CaMg₂As₂ (P-3m1, No. 164), magnesium interstitial (Mgᵢ) | ML-r2SCAN+rVV10 with HSE06 band edges (remark: further charges may be stable) | charge-state transition level (0/+1) referenced to the VBM 1.82 eV
Sr₂ZrTiO₆ (Fm-3m, No. 225), oxygen-site vacancy (V_O) | ML-HSE06 hybrid DFT (remark: further charges may be stable) | charge-state transition level (0/+1) referenced to the VBM 3.93 eV